formula & space group & system & method & remark & result \\
\hline
Ca$_{3}$UCd$_{3}$As$_{2}$O$_{6}$ & R3m, No. 160 & - & ML-HSE & - & predicted band-gap energy 1.0 eV \\
amorphous TmSmO3 on GaAs & - & - & ML-r2SCAN with hybrid band edges & a learned potential made the glass; this method failed a lab check; 4f levels left out & electron barrier height 1.8 eV \\
BaAg$_{2}$S$_{2}$ & I4/mmm, No. 139 & (101) slab & ML-r²SCAN & - & valence band maximum below the vacuum level 4.5 eV \\
Zr$_{2}$SnGe & P$\bar{1}$, No. 2 & (001) slab & ML-r²SCAN & - & surface formation energy 1.1 J/m2 \\
Ge$_{2}$VO$_{6}$ & P2$_{1}$/c, No. 14 & - & ML-r2SCAN+U & - & effective mass of holes 11 m0 \\
Ti–Mg–O glass (21.6 at.% Ti, 17.6 at.% Mg and 60.8 at.% O) & - & - & ML-r2SCAN with HSE06's shift & a learned potential made the glass; this method failed a lab check & predicted band gap energy by the Tauc method 4.3 eV \\
Ca$_{2}$IrWO$_{6}$ & P2$_{1}$/c, No. 14 & (010) slab & ML-r²SCAN & - & valence band maximum below the vacuum level 4.5 eV \\
K$_{2}$Ag$_{2}$CeO$_{4}$ & C2/m, No. 12 & - & ML-r²SCAN & - & electron band mass 23 m0 \\
NiSi$_{2}$ (111) (Fm$\bar{3}$m)/RuGa$_{2}$ (001) (Fddd) Schottky contact & - & - & ML-r2SCAN+rVV10 with HSE06 band edges & this method failed a lab check & φ$_{Bn}$ 0.7 eV \\
AsTeSe glass (atomic ratio As:Te:Se = 14:9:77) & - & - & ML-r2SCAN+D3 & a learned potential made the glass & formation energy per atom 0.1 eV/atom \\
Nb–Zr–Si–O glass (15.7 at.% Nb, 11.4 at.% Zr, 3.7 at.% Si and 69.3 at.% O) & - & - & ML-r2SCAN+rVV10 & a learned potential made the glass & modulus of elasticity 89 GPa \\
AsTe glass (atomic ratio As:Te = 36:64) & - & - & an ML model of a learned potential & - & dens. 5.5 g/cm^3 \\